Estimated by a model fitted to DFT

According to ML-predicted r²SCAN+rVV10, Fm-3m Cs2SnCl6(110) with a Cmcm Fe3Al2Si4(010) overlayer (remark: this method failed a lab check: work of separation) has a work of separation of 1.3 J/m².

According to ML-predicted r²SCAN+rVV10, F-43m ScNiSb(110) on I4/mmm Dy2O2Te(103) has a work of separation of 1.1 J/m².

At the ML-predicted r²SCAN+rVV10 level, Fm-3m PbTe(100) with a Fd-3m Si(110) overlayer shows a work of separation of 1.1 J/m².

At the ML-predicted r²SCAN+rVV10 level, P-3m1 MgI2(0001) with a R-3 Mo3Te4(01-12) overlayer (remark: this method failed a lab check: work of separation) shows a work of separation of 0.2 J/m².

At the ML-predicted r²SCAN+rVV10 level, I41/a SrZnF4(001) on Pna21 BiInO3(100) shows a work of separation of 1.1 J/m².

According to ML-predicted r²SCAN+rVV10, P63/mmc Tc(0001) on Pm-3m KZnF3(110) (remark: this method failed a lab check: work of separation) has a work of separation of 0.9 J/m².

At the ML-predicted r²SCAN+rVV10 level, Fm-3m PbF2(111) with a Cmcm Fe3Al2Si4(010) overlayer (remark: this method failed a lab check: work of separation) shows a work of separation of 1.4 J/m².

At the ML-predicted r²SCAN+rVV10 level, P42/ncm AuBr(001) with a Cmcm TaB(111) overlayer (remark: this method failed a lab check: work of separation) shows a work of separation of 0.8 J/m².

At the ML-predicted r²SCAN+rVV10 level, Im-3m Li(100) with an I4/m Nb21S8(100) overlayer shows a work of separation of 1.8 J/m².

At the ML-predicted r²SCAN+rVV10 level, the Co(0001)–rock salt-type ZrC(001) interface (remark: this method has passed no lab check, and failed one on pairs that react) shows a work of separation of 3 J/m².

At the ML-predicted r²SCAN+rVV10 level, the Be(0001)–rhombohedral perovskite-type LaAlO3(10−10) interface (remark: this method failed a lab check: a work of adhesion's change between two substrates) shows a work of separation of 1.1 J/m².

At the ML-predicted r²SCAN+rVV10 level, R-3m KDyS2(10-14) with a P-6m2 LiPd(0001) overlayer (remark: this method failed a lab check: work of separation) shows a work of separation of 1.3 J/m².